Output of a DFT surrogate for real and hypothetical materials (not simulated directly).

Crystal & Space group & System & Theory & Remark & Result \\
\hline
Pd2 Se3 Zr4 & P-62m, hexagonal & zirconium–selenium anti-site defect pair, charge: 0 & ML-r²SCAN & - & energy to exchange two nearby atoms 3.17 eV \\
B1 Cu2 Pt4 Sc3 Te4 & Pm, monoclinic & - & ML-r²SCAN & - & plasma frequency 1.71 eV \\
Ge1 O16 Sn6 Ti1(010) surface & Immm, orthorhombic & from the bulk band edges & ML-r²SCAN & - & ionization energy 8.11 eV \\
SiU4 & P-4 & - & ML-r²SCAN & - & bulk modulus 120 GPa \\
cubic Cr (110)/cubic ScPdSb (100) junction & - & - & ML-r2SCAN+rVV10 & this method failed a lab check & work of separation 2.67 J/m² \\
La2HfSe5 & Pnma & - & ML-r²SCAN & - & electronic permittivity 9.3 \\
Au2 Pd2 Zn5 & P-1, triclinic & - & ML-r²SCAN & - & formation energy -0.33 eV/atom \\
rhombohedral RbYS2 (0001)/tetragonal Ba3SiO5 (112) & - & - & ML-r2SCAN+rVV10 with HSE06 band edges & - & valence offset (film less substrate) -0.03 eV \\
cubic Mo (110)/6H SiC (0001)B junction & - & - & ML-r2SCAN+rVV10 & this method failed a lab check & work of separation 5.05 J/m² \\
Ba2 Mo1 N4 Sr1 & Pbca, orthorhombic & - & ML-r²SCAN & - & static dielectric constant 16.1 \\
Cu3 In3 La1 Se9 Si1 & P21/c, monoclinic & - & ML-r2SCAN+rVV10 & - & mean lattice thermal conductivity with one isotope of each element at 300 K by the Boltzmann equation in r2SCAN 0.59 W/(m K) \\
ErSb/6H-SiC (0001) interface & - & - & ML-r2SCAN with HSE06 band edges & this method failed a lab check; 4f levels left out & electron barrier 1.19 eV \\
Ga0.4375In0.5625As/In0.125Al0.5625Ga0.3125As0.375Sb0.625 heterojunction, (001) orientation, at the in-plane lattice constant of InP & - & - & ML-HSE06 + SOC & this method failed a lab check & electron barrier from the first layer into the second 1.04 eV \\
F11 Fe9 Se2 Te6 & P21/c, monoclinic & - & ML-HSE06 & - & predicted band gap 0.63 eV \\
B3 C8 Ti4 W6 Zn1 & P-6, hexagonal & - & ML-r²SCAN & - & shear modulus 192 GPa \\
potassium hexafluorosilicate & P-3m1, trigonal & F_i & ML-r2SCAN with HSE06 band edges & further charges may be stable & transition level above valence band (+1/0) 1.31 eV \\
Al3 As2 Li1 Si1 & P3m1, trigonal & - & ML-r²SCAN & - & electronic permittivity by r2SCAN 9.8 \\
B0.79Mg0.21OxNy glass (N/(N+O) = 0.79) & - & - & ML-r2SCAN with HSE06's shift & a learned potential made the glass; this method failed a lab check & predicted Tauc gap 4.59 eV \\
Ag1 Mg5 Sr3 & P-62m, hexagonal & - & ML-r²SCAN & - & plasma frequency 3.82 eV \\
Ga0.5In0.5As/In0.0625Al0.5Ga0.4375As heterojunction, (001) orientation, at the in-plane lattice constant of In0.0625Ga0.9375As & - & - & ML-HSE06 + SOC & this method failed a lab check & hole barrier from the first layer into the second 0.42 eV \\
Sr1 Zn3(100) surface & Cmcm, orthorhombic & - & ML-r²SCAN & - & surface energy 0.83 J/m2 \\
Ag1 Rh1 S5 Zn3(10-2) surface & P21, monoclinic & - & ML-r²SCAN & - & ionization energy 5.65 eV \\
NbRh/diamond (100) interface & - & - & ML-r2SCAN with HSE06 band edges & this method failed a lab check & electron barrier 4.08 eV \\
La3SnSi & I41/a & - & ML-r²SCAN & - & mean linear thermal expansion at 300 K 10.3 ppm/K \\